# Predictions of a model fitted to DFT for real and hypothetical materials

ML-r2SCAN+rVV10 with HSE06 band edges run on R-3m Bi(0001) on Pbam Pb3O4(100) (remark: this method failed a lab check) finished: electron barrier = 0.0 eV
ML-r2SCAN+rVV10 run on amorphous Al39Se39Si22 oxide (remark: a learned potential made the glass) finished: Young's modulus = 60 GPa
ML-r2SCAN with HSE06 band edges run on FeAs₄ (space group C222₁), Sn substitutional on As (Sn_As), growth conditions most conducive to defect formation (remark: further charges may be stable) finished: formation energy with Fermi level in mid gap = 0.9 eV
ML-r2SCAN+rVV10 run on Cd (10-10)–1L-BiOBr interface finished: unrelaxed work of separation = 0.3 J/m²
ML-r2SCAN+rVV10 with HSE06 band edges run on Ti₃Al (10-10) contact on MgCO₃ (10-14) (remark: this method failed a lab check) finished: electron barrier = 1.8 eV
ML-r2SCAN+rVV10 with HSE06 band edges run on monolayer BiOBr on Ta2Se (remark: this method failed a lab check) finished: electron barrier = -0.4 eV
ML-r2SCAN run on SrMgGe₂ (space group Pnma) finished: shear modulus = 35 GPa
ML-G0W0 with spin-orbit coupling run on Mg₇Be₁₆N₁₅ (space group P-31m) finished: estimated band gap = 3.2 eV
ML-r2SCAN run on YZrAu₄ (space group F-43m) finished: plasma frequency = 3.5 eV
ML-r2SCAN run on Bi₃VPd₈ (space group R3m) finished: shear modulus = 33 GPa
an ML model of the study of a defect (r2SCAN+rVV10, against HSE06's band edges) run on B2S3 (space group Imm2), Tl on B's site (remark: further charges may be stable) finished: defect's formation energy in mid-gap, under the growth that favours it = 3.1 eV
ML-r2SCAN run on amorphous SiO2/HfO2 with an oxide layer of 75% W and 25% Ba (remark: a learned potential made the glass; this method failed a lab check; the HfO2 is largely crystalline) finished: threshold shift = -0.63 V
ML-r2SCAN with HSE06 band edges run on IrSi/GaN (000-1) contact (remark: this method failed a lab check) finished: electron barrier = 0.6 eV
ML-HSE06 run on MgZn₄Se₅ (space group P3m1) finished: electronic permittivity = 5.6
ML-r2SCAN with hybrid band edges run on interface between a-Ga₀.₆Sr₀.₄O₁.₃ and 1L-WSe₂ (remark: a learned potential made the glass; this method failed a lab check) finished: electron barrier = 1.5 eV
ML-r2SCAN+rVV10 run on K₁₈SbP₅ (space group P-6m2) finished: formation energy = -0.4 eV per atom
ML-r2SCAN run on Na3NbO4 (space group C2/c) finished: static dielectric constant = 11
ML-HSE06 run on RbAuInGaO₄ (space group P2/c) finished: estimated band gap = 2.1 eV
ML-HSE06 + SOC run on Hg₀.₂₅Cd₀.₇₅Se/Hg₀.₆₂₅Zn₀.₀₆₂₅Cd₀.₃₁₂₅Se heterostructure (substrate: ZnS₀.₂₅Te₀.₇₅(001)) (remark: this method failed a lab check) finished: hole barrier from the first layer into the second = -0.2 eV
ML-HSE06 run on LiHgInF6 (space group P42nm) finished: estimated band gap = 4.5 eV
ML-r2SCAN+rVV10 run on amorphous 65.9HfO₂-20.5SiO₂-8Nb₂O₅-5.7La₂O₃ (mol%) (remark: a learned potential made the glass) finished: Young's modulus = 110 GPa
ML-r2SCAN run on Sm₂Ta₃Pd₂₄ (space group I4/mmm) finished: shear modulus = 71 GPa
ML-r2SCAN+rVV10 with HSE06 band edges run on ZrSi₂ (001) contact on CaGeN₂ (001) (remark: this method failed a lab check) finished: electron barrier = 2.0 eV
ML-r2SCAN run on Sr2MgAu3As4 (space group P-4m2) finished: mean linear thermal expansion at 300 K = 18 ppm/K